* β-(Al₀.₆₂₅Ga₀.₃₇₅)₂O₃–β-Al₀.₇₅In₀.₂₅GaO₃ heterointerface on a (2̄01) β-AlGaO₃ substrate: an ML model of a dielectric-dependent hybrid+SOC (remark: this method failed a lab check) conduction band offset ΔE_c (positive if lower in the first layer) -0.60 eV
* SrGeO₃–Ba₀.₅Pb₀.₅HfO₃ heterointerface on a (001) KTa₀.₇₅Nb₀.₂₅O₃ substrate: an ML model of a dielectric-dependent hybrid+SOC (remark: this method failed a lab check) conduction band offset ΔE_c (positive if lower in the first layer) 2.18 eV
* NaSbO₃–PbZr₀.₂₅Ti₀.₇₅O₃ heterointerface on a (001) Ba₀.₅Pb₀.₅Hf₀.₂₅Sn₀.₇₅O₃ substrate: an ML model of a dielectric-dependent hybrid+SOC (remark: this method failed a lab check) conduction band offset ΔE_c (positive if lower in the first layer) 1.32 eV
* SrTiO3/BaHf0.25Ge0.75O3 on SrGeO3(001): an ML model of a dielectric-dependent hybrid+SOC (remark: this method failed a lab check) conduction band offset ΔE_c (positive if lower in the first layer) 0.10 eV
* SrHfO3/Y0.5Bi0.5ScO3 on SrSnO3(001): an ML model of a dielectric-dependent hybrid+SOC (remark: this method failed a lab check) conduction band offset ΔE_c (positive if lower in the first layer) -0.90 eV
* BaTiO₃–KNb₀.₅Sb₀.₅O₃ heterointerface on a (001) LaYO₃ substrate: an ML model of a dielectric-dependent hybrid+SOC (remark: this method failed a lab check) conduction band offset ΔE_c (positive if lower in the first layer) 0.36 eV
* β-Al₀.₇₅In₀.₂₅GaO₃–β-Al₀.₇₅In₀.₅Ga₀.₇₅O₃ heterointerface on a (001) β-Al₁.₂₅Ga₀.₇₅O₃ substrate: an ML model of a dielectric-dependent hybrid+SOC (remark: this method failed a lab check) conduction band offset ΔE_c (positive if lower in the first layer) -0.48 eV
* β-(In₀.₁₂₅Ga₀.₈₇₅)₂O₃–β-Al₀.₂₅In₀.₅Ga₁.₂₅O₃ heterointerface on a (2̄01) β-Al₀.₂₅In₀.₂₅Ga₁.₅O₃ substrate: an ML model of a dielectric-dependent hybrid+SOC (remark: this method failed a lab check) conduction band offset ΔE_c (positive if lower in the first layer) 0.05 eV